Machine-learning estimates for known or invented materials (not simulated directly)

ML-hybrid DFT (HSE06) gives Cd$_2$AlSbSe$_2$ [R3m] an estimated band gap of 1.08 eV. ML-DFT (r2SCAN) gives the (10-10) surface of Tm5MgIn3 [P63/mcm] a work function of 3.96 eV. ML-r2SCAN+rVV10 gives Cs$_2$BeTiS$_4$ [Fddd] (at 300 K) an isotopically pure lattice thermal conductivity of 1.09 W/(m K). ML-r2SCAN+U predicts that SrInCrF$_6$ [P$\bar{3}$1c] has a mean electron mass of 6.2 m_e. ML-r2SCAN+rVV10 gives CaSi2As2 [R-3m] (remark: without LO-TO splitting) a top optical phonon of 401 cm-1. ML-DFT (r2SCAN) predicts that Ti$_3$PCCo [P4/nmm] has a plasma frequency of 2.50 eV. ML-DFT (r2SCAN) predicts that the (211) surface of GdCu2O4 [I41/a] has a surface energy of 1.43 J/m2. ML-r2SCAN+rVV10 predicts that the 1L-HfS$_2$/Bi(01$\bar{1}$2) interface has a unrelaxed work of separation of 0.34 J/m².